Machine-learning estimates, not calculations

At the ML-estimated r²SCAN+rVV10 level, Nb₃Te (110) on an AgCl (110) substrate (remark: this method failed a lab check: work of separation) shows a work of separation of 2.56 J/m^2.

At the ML-estimated r²SCAN+rVV10 level, P63/mmc AuSn(10-10) on Pm-3m HoRh(111) shows a work of separation of 2.79 J/m^2.

According to ML-estimated r²SCAN+rVV10, Hf₂Si (211) on a NaInSe₂ (101̄4) substrate (remark: this method failed a lab check: work of separation) has a work of separation of 1.7 J/m^2.

At the ML-estimated r²SCAN+rVV10 level, LaMg (100) on a GaAs (110) substrate (remark: this method failed a lab check: work of separation) shows a work of separation of 2.04 J/m^2.

According to ML-estimated r²SCAN+rVV10, ZrGe₂ (010) on a SrTe (100) substrate (remark: this method failed a lab check: work of separation) has a work of separation of 0.69 J/m^2.

According to ML-estimated r²SCAN+rVV10, TiAl₃ (001) on a Ca₂ZnN₂ (001) substrate (remark: this method failed a lab check: work of separation) has a work of separation of 1.72 J/m^2.

At the ML-estimated r²SCAN+rVV10 level, Im-3m V(110) on P63/mmc Nd(0001) shows a work of separation of 3.06 J/m^2.

According to ML-estimated r²SCAN+rVV10, LaNi₂ (110) on a CoSi₂ (110) substrate has a work of separation of 3.59 J/m^2.